Estimated by a model fitted to DFT

crystal & functional & remark & work of separation [J/m²] \\
\hline
monoclinic Pd$_{7}$Se$_{2}$ (001) on a tetragonal SnO$_{2}$ (100) substrate & ML-predicted r2SCAN+rVV10 & this method failed a lab check: work of separation & 0.88 \\
Pnma Co2Si(001) on I4/mmm TiGa3(112) & ML-predicted r2SCAN+rVV10 & - & 3.17 \\
Pm-3m TbZn(110) on P4/mmm TiAlN2(001) [rock salt (100)] & ML-predicted r2SCAN+rVV10 & - & 2.27 \\
orthorhombic Co$_{2}$Si (001) on an orthorhombic Cu$_{2}$GeTe$_{3}$ (121) substrate & ML-predicted r2SCAN+rVV10 & - & 2.36 \\